Predictions of a model fitted to DFT for real and hypothetical materials (not first-principles results):

- Fe2CoMnN (space group P4/mmm): ML-r2SCAN least unscreened plasma energy over polarisations 3.2 eV
- MgScMn12NbCu (space group #63): ML-r2SCAN reflectance (450 nm) 51 %
- MgCd4Te3Pb30Se32 (space group P31m): ML-r2SCAN+rVV10 cohesive energy 3.4 eV/atom
- Ag2SFeO4 (space group #10), temperature: 300 K: ML-r2SCAN+U isochoric heat capacity 2.4 MJ/(m³ K)